Output of a DFT surrogate for materials that may not exist:

Compound	Space group	System	Method	Heat capacity at constant volume (C_v) [MJ/(m³ K)]
Fe4CdMgTe8	No. 9	T = 300 K	ML-r2SCAN	1.3
Mg2Mn3Sb3Ir2Br5O10	No. 1	T = 300 K	ML-r²SCAN+rVV10	2.0
Ag9Cd2Al3SrP8	No. 164	T = 300 K	ML-r²SCAN+rVV10	2.0
PdSr4O6	No. 167	T = 300 K	ML-r2SCAN	2.4
Mg3K4F10	No. 139	T = 300 K	ML-r2SCAN	2.7
BeS	R3m	at 300 K	ML-r²SCAN+rVV10	2.1
Be2SrAs2	No. 164	T = 300 K	ML-r²SCAN+rVV10	1.9
Re4Ag12O16Te3Se	No. 146	T = 300 K	ML-r2SCAN	1.9
Na2BaO4	No. 11	T = 300 K	ML-r²SCAN+U	2.4
CoCrC2O6	No. 148	T = 300 K	ML-r²SCAN+U	2.7
RbSbSeTe2	No. 71	T = 300 K	ML-r²SCAN+rVV10	1.1
Sr3As2O6	P-1	at 300 K	ML-r2SCAN	2.0
Be2BaP2	No. 164	T = 300 K	ML-r²SCAN+rVV10	1.8
AlCsSe2	No. 70	T = 300 K	ML-r²SCAN+rVV10	1.2
CeNa2Cs2O4	No. 12	T = 300 K	ML-r2SCAN	1.9
Ge2BP	No. 122	T = 300 K	ML-r2SCAN	1.9